According to ML-hybrid DFT (HSE06), Li6CoOF6 (space group C2/m) has an electronic permittivity of 2.28.
According to ML-hybrid DFT (HSE06), CsV(NO4)2 (space group P-3) has an electronic permittivity of 2.95.
At the ML-hybrid DFT (HSE06) level, triclinic Tl2Cr2O7 (space group P-1) shows an electronic permittivity of 4.02.
According to ML-HSE06, on the structure from r2SCAN, monoclinic AgNb(PO4)2 (space group C2/m) has an electronic permittivity in HSE06 of 3.12.
According to ML-DFT (r2SCAN), tetragonal Fr2SrTa2O7 (space group I4/mmm) has an electronic permittivity by r2SCAN of 4.09.
According to ML-r2SCAN+rVV10 and HSE06, C4H10Cl2ZnN2 (space group C2/c) has an electronic permittivity of 2.58.
According to ML-DFT (r2SCAN), Cs3Pu2USn3S9 (space group P63/mmc) has an electronic permittivity by r2SCAN of 7.00.
According to ML-hybrid DFT (HSE06), NiScF6 (space group F-43m) has an electronic permittivity of 2.54.
According to ML-DFT (r2SCAN), orthorhombic Sr4ZnO5 (space group Cmcm) has an electronic permittivity of 3.67.
According to ML-DFT (r2SCAN), rhombohedral K3AuTe2 (space group R-3c) has an electronic permittivity by r2SCAN of 3.79.
At the ML-hybrid DFT (HSE06) level, orthorhombic LaNdU2Te2S6O6 (space group Cmcm) shows an electronic permittivity of 6.44.
According to ML-DFT (r2SCAN), trigonal YCuZnP2 (space group P3m1) has an electronic permittivity by r2SCAN of 15.9.
According to ML-r2SCAN and r2SCAN+rVV10, orthorhombic BaNa2SiS4 (space group I222) has an electronic permittivity of 4.01.
At the ML-hybrid DFT (HSE06) level, monoclinic SrFe2(SeO3)4 (space group P2/c) shows an electronic permittivity of 3.62.
At the ML-r2SCAN and r2SCAN+rVV10 level, orthorhombic Ba2Ca2SnS5 (space group Pmmn) shows an electronic permittivity of 5.86.
According to ML-DFT (r2SCAN), tetragonal SrMg2F8 (space group I422) has an electronic permittivity of 2.25.